Machine-learning estimates for real and hypothetical materials (not simulated directly)

Formula & Theory & Remark & Density [g/cm³] \\
\hline
a-SiAlON (33.8 at.% Si, 3.8 at.% Al, 40.6 at.% O and 21.8 at.% N) & ML-r²SCAN+rVV10 & a learned potential made the glass & 2.6 \\
amorphous (ZnO)0.674(Nb2O5)0.124(TiO2)0.202 & ML-r²SCAN+rVV10 & a learned potential made the glass & 5.1 \\
amorphous Zn65B27As8 oxide & ML-r²SCAN+rVV10 & a learned potential made the glass & 4.6 \\
amorphous (SnO2)0.659(GeO2)0.223(In2O3)0.078(Al2O3)0.039 & ML-r²SCAN+rVV10 & a learned potential made the glass & 6.1 \\
amorphous (SnO2)0.836(ZnO)0.106(In2O3)0.037(Sc2O3)0.021 & ML-r²SCAN+rVV10 & a learned potential made the glass & 6.5 \\
amorphous Ni56Ti44 oxide & ML-r²SCAN+rVV10 & a learned potential made the glass & 4.7 \\
amorphous (GeO2)0.46(MgO)0.32(HfO2)0.22 & ML-r²SCAN+rVV10 & a learned potential made the glass & 5.4 \\
amorphous (HfO2)0.944(Al2O3)0.026(SiO2)0.031 & ML-r²SCAN+rVV10 & a learned potential made the glass & 9.1 \\
amorphous (Al2O3)0.342(WO3)0.349(TeO2)0.309 & ML-r²SCAN+rVV10 & a learned potential made the glass & 4.8 \\
amorphous Ge85Ta10Bi5 oxide & ML-r²SCAN+rVV10 & a learned potential made the glass & 4.3 \\
amorphous Mg0.47Hf0.31Sr0.22O1.177N0.089 & ML-r²SCAN+rVV10 & a learned potential made the glass & 5.7 \\
amorphous (HfO2)0.68(SrO)0.23(GeO2)0.09 & ML-r²SCAN+rVV10 & a learned potential made the glass & 7.7 \\